Machine-learning estimates, not calculations

tetragonal tin monoxide, In hopping between interstitial positions, 1+ charge state by ML-estimated r²SCAN => migration barrier 0.74 eV
2H-aluminum nitride, Al-site Ni neighboring N-site Si by ML-HSE => binding energy E_b (Ni(Al)^• + Si(N)^••• -> (Ni(Al)–Si(N))^••••, > 0 is attractive) 3.61 eV
polar orthorhombic hafnia, migration of the Mn(Hf)–V(Hf) pair, 3- charge state by estimated r²SCAN => migration barrier 2.71 eV
θ-aluminum oxide in C2/m, Al-site Ge neighboring Al-site W by estimated HSE (remark: shallow levels aren't counted) => transition level ε(2+/+) measured from the VBM 4 eV
bixbyite In2O3 in Ia-3, Zn on In's site next to interstitial Be by surrogate HSE (remark: shallow levels aren't counted) => transition level ε(2+/+) measured from the VBM 0.04 eV
C in Fd-3m, S on C's site next to interstitial Li by ML-estimated HSE => binding energy E_b (neutral defects, > 0 is attractive) 2.78 eV
beta-silicon nitride, Si-site Fe neighboring Si-site Hf by ML-HSE (remark: shallow levels aren't counted) => transition level ε(2-/3-) measured from the VBM 5.6 eV
zinc-blende CdTe in F-43m, Ca on Cd's site next to interstitial O by surrogate HSE => binding energy E_b (Ca(Cd)^× + O(i)^× -> (Ca(Cd)–O(i))^×, > 0 is attractive) 0.32 eV
HZO in Pc, Hf-site W neighboring the Hf vacancy, atomically ordered alloy by ML-predicted HSE (remark: shallow levels aren't counted) => transition level ε(2+/+) measured from the VBM 1.04 eV
zinc-blende InP in F-43m, Y on In's site next to Zr on In's site by ML-HSE => binding energy E_b (Y(In)^× + Zr(In)^• -> (Y(In)–Zr(In))^•, > 0 is attractive) 0 eV
α-gallium nitride, Ga-site C neighboring Cl at an interstitial site by estimated HSE (remark: shallow levels aren't counted) => transition level ε(+/0) measured from the VBM 2.18 eV
h-BN in P63/mmc, Be on B's site next to interstitial K by ML-estimated HSE => binding energy E_b (Fermi energy at mid-gap, > 0 is attractive) 1.66 eV